Estimates from a network trained on simulations for possibly hypothetical materials (not simulated directly).

At the ML-r2SCAN+rVV10 level, Cu4 Te4 Zr1 (space group I-42m) shows a direction-averaged phonon thermal conductivity of the isotopically pure crystal at 300 K from the Boltzmann transport equation with r2SCAN of 3.3 W m-1 K-1.
At the ML-r2SCAN+rVV10 level, AgGa3As2Se2 (space group C2) shows a direction-averaged phonon thermal conductivity of the isotopically pure crystal at 300 K from the Boltzmann transport equation with r2SCAN of 2.74 W m-1 K-1.
At the ML-r²SCAN level, Au3 Bi8 Cu3 Tm3 Y3 (space group I-43d) (for T = 300 K) shows a κ_L (isotopically pure) of 0.90 W m-1 K-1.
At the ML-r²SCAN level, Ge3 Li1 P9 Zn9 (space group Pbam) (temperature: 300) shows a direction-averaged phonon thermal conductivity of the isotopically pure crystal at 300 K from the Boltzmann transport equation with r2SCAN of 2.39 W m-1 K-1.